Ca8ZnHg2 (R-3m, No. 166) by ML-r²SCAN → elastic shear modulus 12.4 GPa